To the reader: each result here is what a machine-learned model estimates the named functional would give, not a calculation or measurement. Some random noise has been added.

The entry for the Ni_i defect bound to a vacancy with four N on neighbouring lattice sites in diamond cubic elemental silicon records the ML-HSE06 capture energy (drop in energy on adding one neutral interstitial to the neutral cluster) as 1.0 eV.
Density functional theory with ML-HSE06 puts the binding energy (positive if they attract) (between neutral defects) for Sn at a substitutional site complexed with a vanadium interstitial in α-germanium at 0.21 eV.
The ML-HSE06 result for the E$_{bind}$ for neutral pair from neutral constituents (positive = bound) of Ge-site Cr neighboring a Fe interstitial defect in zinc-blende SiGe (F$\bar{4}$3m, alloy with ordered site occupancy) is about 2.0 eV.
The short answer is that the ML-HSE06 complex binding energy (neutral pair from neutral constituents, positive = bound) for the Cu–Co complex (Cu_Si–Co_i) in diamond cubic Si (Fd-3m, No. 227) is 1.5 eV.
The table lists the ML-HSE06 pairing energy (neutral defects, positive means attraction) for a Sb–H defect pair (Sb$_\text{Ge}$–H$_\text{Si}$) in zinc-blende Si$_{0.5}$Ge$_{0.5}$ (atomically ordered alloy) as 1.74 eV.
The incremental interstitial binding energy obtained with ML-HSE06 for the Zn_i defect added to a single Si2V defect in α-germanium (remark: all defects neutral) is 4.9 eV.
Estimated pair binding energy (> 0 is attractive) for neutral pair from neutral constituents for a pair made of a Hf interstitial defect and a Ni interstitial defect in zinc-blende Si0.5Ge0.5 (atomically ordered alloy) (ML-HSE06): 1.3 eV.
The ML-HSE06 stepwise interstitial binding energy for the dopant-decorated vacancy As3V in diamond cubic silicon with an interstitial Fe atom attached (remark: all defects neutral) is about 3.1 eV.
The table lists the ML-HSE06 binding energy of the complex for neutral defects (energy released on pairing) for the Na–S complex (Na(i)–S(i)) in diamond cubic silicon as about 1.5 eV.
Going by ML-HSE06, the neutral-interstitial binding energy for a cluster of four Al substituted next to a vacancy in diamond-cubic Ge (Fd-3m) after capturing an interstitial Au atom should be about 4.2 eV.
With ML-HSE06, the binding energy (positive if they attract) (between neutral defects) for a pair made of a substitutional Sc atom and interstitial Co in Si-I is 1.92 eV.
If you need the stepwise interstitial binding energy for the complex formed when Nb at an interstitial site joins the vacancy-centred Bi3V cluster in diamond cubic Si (Fd-3m) (remark: all defects neutral), ML-HSE06 gives about 1.1 eV.
Estimated total binding energy (neutral cluster relative to all its separate neutral parts, positive if bound) for a dopant-vacancy complex of composition SeBV in diamond cubic Si (ML-HSE06): 3.4 eV.
Turning to a complex of a tantalum substitutional on silicon and a vanadium interstitial defect in zincblende SiGe (ordered alloy), the ML-HSE06 complex binding energy (positive if bound) for neutral pair from neutral constituents amounts to 2.15 eV.
Note that the ML-HSE06 binding energy (positive if they attract) (between neutral defects) for a Ga_{Si}-Pt_{i} pair in diamond cubic silicon (Fd-3m, cubic) is 1.2 eV.
What does ML-HSE06 give for the interstitial binding energy (relative to the existing neutral cluster and a distant neutral interstitial, positive if bound) of the complex formed when one N atom in an interstitial position joins a vacant site bordered by two P in substitutional positions in diamond-cubic germanium? 2.3 eV.
Result for a monovacancy with three As and one Ga substituted in its first shell in Si, ML-HSE06 level, overall cluster binding energy (all species neutral, positive when more stable than the fully separated parts): 6.7 eV.
